* LuYGaSbO7 in Imma: ML-r2SCAN meta-GGA electronic permittivity by r2SCAN 4.03
* Rb4In2S5 in P-1: ML-r2SCAN and r2SCAN+rVV10 electronic permittivity 3.70
* HfV<sub>3</sub>Zn<sub>13</sub>P<sub>4</sub>N<sub>5</sub>O<sub>25</sub> in P2<sub>1</sub>: ML-HSE06 hybrid DFT electronic permittivity 3.47
* C<sub>4</sub>H<sub>7</sub>N<sub>9</sub> in P2<sub>1</sub>/c: ML-r2SCAN meta-GGA electronic permittivity 2.72
* Be<sub>3</sub>CrO<sub>6</sub> in P-42<sub>1</sub>m: ML-r2SCAN meta-GGA electronic permittivity 3.53
* Ra<sub>24</sub>TiGe<sub>7</sub>O<sub>40</sub> in P-1: ML-r2SCAN meta-GGA electronic permittivity by r2SCAN 3.75
* Bi<sub>3</sub>InO<sub>6</sub> in Ia-3: ML-r2SCAN meta-GGA electronic permittivity 5.54
* Ba2SrCaAg4P4 in P-3m1: ML-r2SCAN meta-GGA electronic permittivity 11.2
* Ba4CaCo3O16 in C2/m: ML-r2SCAN meta-GGA electronic permittivity 5.25
* Ga2CO in P-4m2: ML-HSE06 hybrid DFT electronic permittivity 5.74
* CaGa<sub>2</sub>O<sub>4</sub> in P2<sub>1</sub>: ML-r2SCAN meta-GGA electronic permittivity 3.18
* BaIn<sub>4</sub>B<sub>2</sub>O<sub>4</sub>F<sub>16</sub> in C2/c: ML-HSE06 hybrid DFT electronic permittivity 2.29